{"compound": "C24 Ca11 Hf1", "space_group": "C2/m, no. 12", "method": "ML-r2SCAN", "αV/3 at 300 K [10⁻⁶/K]": 9.7}
{"compound": "LuNiO3", "space_group": "P21/c", "method": "ML-r²SCAN+U", "αV/3 at 300 K [10⁻⁶/K]": 8.2}